These calculated values have been blurred a little, so none is exact.

The predicted E_mig for 3D diffusion for interstitial gold diffusion in GaSb (q = +1), using approximate r2SCAN meta-GGA, is 0.25 eV.
With the approximate HSE06 hybrid DFT functional, the E_mig for 3D diffusion for vacancy-assisted diffusion of substitutional oxygen on carbon sites in 3C-SiC (q = +2) works out to 4.9 eV.
The table lists the approximate HSE06 hybrid DFT E_mig for 3D diffusion for interstitial phosphorus diffusion in ZnTe (q = +1) as 0.99 eV.
Entry for interstitial chromium diffusion in monoclinic ZrO2 (q = +3, unpaired electrons: 3): approximate r2SCAN meta-GGA migration energy barrier along the [1 0 1] direction = 2.75 eV.
The table lists the approximate r2SCAN meta-GGA E_mig for 3D diffusion for vacancy-assisted diffusion of substitutional hafnium on aluminum sites in AlAs (q = -2) as 2.01 eV.
We consider Ge migration by the interstitial mechanism in Si3N4 (P63/m, β-phase, charge 0), for which the approximate HSE06 hybrid DFT migration energy barrier along the [0 0 1] direction is about 0.1 eV.
Q: What is the approximate r2SCAN meta-GGA migration energy barrier along the [0 0 1] direction for interstitial iron diffusion in α-quartz SiO2 (q = +1, unpaired electrons: 3)? A: about 0.8 eV.
In approximate HSE06 hybrid DFT, the E_mig for 3D diffusion associated with Cl migration by the vacancy mechanism in CaF2 (Fm-3m, fluorite-type, on F's site, paired with a vacancy of F, charge +1) is 0.42 eV.
The table lists the approximate HSE06 hybrid DFT migration energy barrier along the [1 0 0] direction for interstitial iron diffusion in ordered ferroelectric HfZrO4 (q = +3, unpaired electrons: 1) (remark: If the spin changes on the way, to 3 unpaired electrons, the barrier in r2SCAN in the smaller cell could be as low as 2.37 eV; If the spin changes on the way, to 5 unpaired electrons, the barrier in r2SCAN could be as low as 2.23 eV; If the spin changes on the way, to 5 unpaired electrons, the barrier in HSE06 could be as low as 2.06 eV) as 3.35 eV.
Applied to vacancy-assisted diffusion of substitutional cadmium on magnesium sites in MgO (q = -2), approximate r2SCAN meta-GGA gives the E_mig for 3D diffusion as about 2.3 eV.
According to approximate HSE06 hybrid DFT, the E_mig for 3D diffusion for interstitial gold diffusion in Ge (q = +1) equals 0.02 eV.
The approximate r2SCAN meta-GGA functional places the E_mig for 3D diffusion for vacancy-assisted diffusion of substitutional nitrogen on oxygen sites in bixbyite Sc2O3 (q = -1) at 3.2 eV.
For vacancy-assisted diffusion of substitutional beryllium on gallium sites in GaSb (q = -4) (remark: The guest and the vacancy have formal charges of one sign, so they may repel, and be kept together only by the definition), the E_mig for 3D diffusion at the approximate r2SCAN meta-GGA level of theory is about 1.6 eV.
In this work, the E_mig for 3D diffusion for Cu migration by the vacancy mechanism in MgO (Fm-3m, rock-salt, on Mg's site, paired with a vacancy of Mg, charge -2, unpaired electrons: 1) (remark: The lowest form has the vacancy as far from the guest as the definition allows, so they may repel, and be kept together only by the definition) at the approximate r2SCAN meta-GGA level is about 2.0 eV.
For the E_mig for 3D diffusion of interstitial manganese diffusion in 3C-SiC (q = +2, unpaired electrons: 5), approximate HSE06 hybrid DFT yields 2.09 eV.
